Machine-learning estimates, not calculations

compound & space group & case & functional & remark & result \\
\hline
SnO & - & Pd in interstitial configuration, q = +3, tetragonal & ML-estimated HSE06 & - & long-range migration barrier 0.89 eV \\
A-type La2O3 & - & calcium in place of one lanthanum atom next to an extra, interstitial cobalt atom & ML-predicted HSE06 & - & complex binding energy for total charge +2 0.88 eV \\
SrTiO3 & I4/mcm & migration of interstitial tantalum, tetragonal, charge +2 & ML-estimated r2SCAN & - & migration energy 2.16 eV \\
zinc-blende GaAs & F-43m & first-neighbour pair formed by the Mn interstitial and Sr on the Ga sublattice & ML-HSE06 & - & binding energy of the +1 complex 0.91 eV \\
monoclinic HfO2 & - & Fe on the Hf site next to Sn in place of one Hf atom & ML-estimated HSE06 & - & binding energy (positive if they attract) (Fermi level at the host's own trapped hole's level) -0.03 eV \\
α-quartz SiO2 & - & Lu_Si-Li_i pair & surrogate HSE06 & - & neutral-state association energy 7.02 eV \\
diamond & - & interstitial Be next to interstitial Ni & ML-HSE06 & shallow levels aren't counted & +1/0 charge-state transition energy above the VBM 2.79 eV \\
InGaZnO4 & P2/m & S on the O sublattice next to the V_Zn defect, an ordered alloy & estimated HSE06 & - & binding energy of the pair in charge state -2 0.71 eV \\